Q: What does ML-r2SCAN with HSE06 band edges give for Rh3Te2 deposited on InAlP2(001) (remark: this method failed a lab check)?
A: The n-type Schottky barrier is 1.29 eV.

Task: estimate the ML-r2SCAN with HSE06 band edges result for Mg2Y on Si(110), with segregated Y (remark: this method failed a lab check).
Answer: n-type Schottky barrier 0.35 eV

Q: What does ML-r2SCAN with HSE06 band edges give for ScB2 deposited on F-terminated diamond(001) (remark: this method failed a lab check)?
A: The n-type Schottky barrier is 1.03 eV.

Q: What does ML-r2SCAN with HSE06 band edges give for Er5Si3 deposited on Ge(110) (remark: this method failed a lab check; 4f levels left out)?
A: The n-type Schottky barrier is 0.50 eV.

Q: What does ML-r2SCAN with HSE06 band edges give for WB2 deposited on ZnS(001) (remark: this method failed a lab check)?
A: The n-type Schottky barrier is 1.14 eV.

Q: What does ML-r2SCAN with HSE06 band edges give for Fe3Si on c-BN(001) (remark: this method failed a lab check)?
A: The n-type Schottky barrier is 3.25 eV.

Q: What does ML-r2SCAN with HSE06 band edges give for NbZn3 deposited on 6H-SiC(000-1) (remark: this method failed a lab check)?
A: The n-type Schottky barrier is 1.62 eV.

Task: estimate the ML-r2SCAN with HSE06 band edges result for ErAu2 deposited on α-Ga2O3(0001) (remark: this method failed a lab check; 4f levels left out).
Answer: n-type Schottky barrier 0.16 eV

Task: estimate the ML-r2SCAN with HSE06 band edges result for LaPd5 deposited on Si(110), with Zr segregation (remark: this method failed a lab check).
Answer: n-type Schottky barrier 0.56 eV

Q: What does ML-r2SCAN with HSE06 band edges give for CuAl deposited on SiGe(001) (remark: this method failed a lab check)?
A: The n-type Schottky barrier is 0.67 eV.

Q: What does ML-r2SCAN with HSE06 band edges give for VPd2 deposited on 4H-SiC(000-1) (remark: this method failed a lab check)?
A: The n-type Schottky barrier is 1.17 eV.

Task: estimate the ML-r2SCAN with HSE06 band edges result for Pd2As deposited on 3C-SiC(001) (remark: this method failed a lab check).
Answer: n-type Schottky barrier 0.67 eV